Estimated by a model fitted to DFT

We ran surrogate r2SCAN+rVV10 on Fm-3m Pd(100) on P63/mmc TiSe(10-10) and found that its ideal work of separation (W_sep) is 2.67 J m-2.

When an orthorhombic ScGe(001)/γ′-Cu3Al(100) junction is calculated with surrogate r2SCAN+rVV10, the ideal work of separation (W_sep) is 2.13 J m-2.

We ran surrogate r2SCAN+rVV10 on a tetragonal TiSb2(112)/tetragonal Mn2Au(110) junction and found that its ideal work of separation (W_sep) is 2.06 J m-2.

When a cubic KBr(100)/cubic ScAuSn(110) junction is calculated with surrogate r2SCAN+rVV10, the ideal work of separation (W_sep) is 0.45 J m-2.

We ran surrogate r2SCAN+rVV10 on a tetragonal TiH2(101)/hexagonal AlN(11-20) junction (remark: this method failed a lab check: work of separation) and found that its ideal work of separation (W_sep) is 1.65 J m-2.

We ran surrogate r2SCAN+rVV10 on a Rh(001) coating on TaSi2(0001) (C40 structure) (remark: this method has passed no lab check, and failed one on pairs that react) and found that its separation work is 5.5 J m-2.

When a bcc W(110)/L21 Co2MnAl(100) junction is calculated with surrogate r2SCAN+rVV10, the ideal work of separation (W_sep) is 5.19 J m-2.

We ran surrogate r2SCAN+rVV10 on a hexagonal NbN(10-12)/trigonal La2O2S(0001) junction (remark: this method failed a lab check: work of separation) and found that its ideal work of separation (W_sep) is 2.15 J m-2.

When a bcc Na(111)/6H SiC(0001)B junction is calculated with surrogate r2SCAN+rVV10 (remark: this method failed a lab check: work of separation), the ideal work of separation (W_sep) is 2.3 J m-2.

We ran surrogate r2SCAN+rVV10 on a Co(0001) coating on W2B(101) (CuAl2 structure) (remark: this method has passed no lab check, and failed one on pairs that react) and found that its separation work is 5.01 J m-2.

We ran surrogate r2SCAN+rVV10 on a Zn(0001) coating on B-terminated AlB2(0001) (aluminium diboride structure) (remark: this method has passed no lab check, and failed one on pairs that react) and found that its separation work is 1.52 J m-2.

When a Li(110) coating on ZrO2(−111) (baddeleyite structure) is calculated with surrogate r2SCAN+rVV10 (remark: this method failed a lab check: a work of adhesion's change between two substrates), the separation work is 1.26 J m-2.